Estimates, from a fitted model

Columns: ML-estimated thermal conductivity λ [W/(cm K)]; ML-estimated average atomic volume [Å^3]
MoSiTe3 0.017 26.8
La2Sm2Si6Bi2O21 0.015 13.38
TiGe3Te3S4 0.011 25.5
SnPbSe3 (space group Pnma) 0.0073 26.8
Ba5In2Sb6 0.008 36.9
Ge3.8Sn0.2Se9 0.016 28.3
Na2H2SO5 0.016 11.37
Y6Co5Au (space group Immm) 0.11 20.7